In place of calculations or measurements, all entries below give a machine-learned model's estimate of what the named method would yield. Some random noise has been added.

Modelling the V(110)/NiSi2(110) boundary decorated with 3.7e14 Mn atoms per square centimetre (remark: this method has passed no lab check, and failed one on pairs that react) with ML-predicted r2SCAN+rVV10, one finds that the relaxed separation work (lower of the values for leaving the impurity on the film or on the substrate) is 4.5 J/m².
Within the ML-predicted r2SCAN+rVV10 approximation, the relaxed work of adhesion for Li2CO3(001) coated with Rh(111), with a sheet density of 4.9e14 F atoms per cm² at the boundary (remark: this method failed a lab check: a work of adhesion's change between two substrates) takes the value 0.5 J/m².
In the case of an interface holding 6.6e14 F atoms per square centimetre between Cr(110) and LaScO3(100) (remark: this method failed a lab check: a work of adhesion's change between two substrates), the work of separation after relaxation from ML-predicted r2SCAN+rVV10 is 1.6 J/m².
Next is a layer of W(110) on a substrate of MgO(110) with N at 3.3 atoms per nm² sandwiched between them (remark: not checked against measurements), where ML-predicted DFT-r2SCAN puts the relaxed film-substrate work of separation at 1.2 J/m².
Next is a film of Cu(111) on LaScO3(100) with 10.2 atoms/nm² of C at the interface (remark: not checked against measurements), where ML-predicted DFT-r2SCAN puts the work of separation at 0.7 J/m².
For reference, the ML-predicted r2SCAN+rVV10 work of separation (relaxed separated slabs minus the joined interface, per unit area, with the impurity on its preferred side) for an overlayer of RuAl(110) on SrHfO3(001) with B impurities at 4.3e14 cm⁻² at the buried interface (remark: this method failed a lab check: a work of adhesion's change between two substrates) is 2.1 J/m².
The relaxed separation energy per unit area for TiSi(110) covered first with 9.9 N atoms per square nanometre and then with Rh(111) (remark: not checked against measurements), according to ML-predicted DFT-r2SCAN, is 2.84 J/m².
Property: work of adhesion (energy per area to part the interface into relaxed surfaces, leaving the impurity where the energy is lower); system: Sn(100) deposited over 1.7e14 N atoms per square centimetre on OsB2(210) (remark: this method has passed no lab check, and failed one on pairs that react); ML-predicted r2SCAN+rVV10 value: about 1.8 J/m².
The ML-predicted DFT-r2SCAN relaxed work of separation (cost per unit area of detaching the film, with the impurity on the more favourable face) for the Bi(0001)-on-Nb2O5(111) interface carrying O impurities at 2.0e14 cm⁻² (remark: not checked against measurements) is about 0.3 J/m².
Within ML-predicted r2SCAN+rVV10, the relaxed adhesion energy (work per area to split the interface, minimized over which surface keeps the impurity) for the Co(0001)/YOF(0001) boundary decorated with Cl at a dose of 5.4e14 cm^-2 (remark: this method failed a lab check: a work of adhesion's change between two substrates) comes to 0.3 J/m².
When Au(111) on Mo-terminated Mo3Si(001) with a sheet density of 5.6e14 Cl atoms per cm² where the two meet (remark: this method has passed no lab check, and failed one on pairs that react) is treated with ML-predicted r2SCAN+rVV10, the separation energy per unit area (after relaxation, impurity kept on the side that minimizes the energy) is 0.7 J/m².
ML-predicted DFT-r2SCAN | Au(111)/NiGe(011) with B at 2/3 monolayer coverage between film and substrate (remark: not checked against measurements) | work of separation after relaxation | 1.3 J/m²
The ML-predicted DFT-r2SCAN relaxed work of adhesion for Ru(0001) on C-terminated W2C(110) with Al impurities at 8.4e14 cm⁻² where the two meet (remark: not checked against measurements) is about 2.7 J/m².
ML-predicted DFT-r2SCAN puts the relaxed interfacial work of separation for Pd(001) bonded to SrMoO3(110) with 3/4 ML of P in between (remark: not checked against measurements) at 1.2 J/m².
Based on ML-predicted DFT-r2SCAN, the work of separation for an overlayer of Cd(0001) on B-terminated ZrB2(0001) with H at a coverage of 3/4 ML at the buried interface (remark: not checked against measurements) is estimated at 0.3 J/m².
What does ML-predicted DFT-r2SCAN give for the work of adhesion (energy per area to part the interface into relaxed surfaces, leaving the impurity where the energy is lower) of an interface holding N at an areal density of 7.5 nm^-2 between Ba(110) and MoC(10-10) (remark: not checked against measurements)? about 1.8 J/m².
For reference, the ML-predicted r2SCAN+rVV10 separation energy per unit area (after relaxation, impurity kept on the side that minimizes the energy) for Ti-terminated Ti2AlN(0001) covered first with 7.8 atoms of Cl per square nanometre and then with K(110) (remark: this method has passed no lab check, and failed one on pairs that react) is about 0.7 J/m².
